Machine-learning estimates for known or invented materials:

We ran ML-HSE on Ca2WO5 in C2 and found that its ε<sub>∞</sub> is 3.24.
When Ni8Bi2Te3O20 in Pna21 is calculated with ML-r2SCAN+U and PBEsol+U, the ε<sub>∞</sub> is 5.38.
We ran ML-HSE on K<sub>2</sub>TiCl<sub>4</sub> in Pbam, #55 and found that its ε<sub>∞</sub> is 2.66.
When NaSmUO<sub>5</sub> in P-1, #2 is calculated with ML-HSE, the ε<sub>∞</sub> is 3.68.
We ran ML-HSE06, on the structure from r2SCAN+rVV10 on CsK<sub>2</sub>Ag<sub>3</sub>As<sub>2</sub> in R-3m, #166 and found that its electronic contribution to the relative permittivity at the HSE06 level is 7.12.
We ran ML-HSE on BeAsH in Pmc2<sub>1</sub>, #26 and found that its ε<sub>∞</sub> is 6.97.
We ran ML-r2SCANh on Y<sub>4</sub>SiSe<sub>3</sub>O<sub>6</sub> in Amm2, #38 and found that its ε<sub>∞</sub> is 5.47.
When Ni2AlZr2N5 in C2/m is calculated with ML-r²SCAN, the ε<sub>∞</sub> is 10.8.
When Sr<sub>4</sub>Lu<sub>3</sub>ScO<sub>10</sub> in P-1, #2 is calculated with ML-HSE, the ε<sub>∞</sub> is 3.58.
When BaSrYBiO<sub>6</sub> in F-43m, #216 is calculated with ML-HSE, the ε<sub>∞</sub> is 3.99.
We ran ML-r²SCAN on Mg<sub>4</sub>TbO(LaO<sub>3</sub>)<sub>3</sub> in Cm, #8 and found that its ε<sub>∞</sub> is 4.11.
When Rb<sub>2</sub>GeSe<sub>3</sub> in C2/m, #12 is calculated with ML-r2SCAN and r2SCAN+rVV10, the ε<sub>∞</sub> is 3.99.